ML-r2SCAN predicts that MgS$_8$Ti$_4$ (space group C2/m) has an elastic stiffness constant C$_{11}$ of 127 GPa. ML-r2SCAN predicts that Ba$_2$Fe$_7$Ga (space group P-4m2) has an elastic stiffness constant C$_{11}$ of 88 GPa. ML-r2SCAN predicts that PtRuZr (space group Imma) has an elastic stiffness constant C$_{11}$ of 344 GPa. ML-r2SCAN gives Au$_2$Ga$_2$PdY (space group P3m1) an elastic stiffness constant C$_{11}$ of 196 GPa.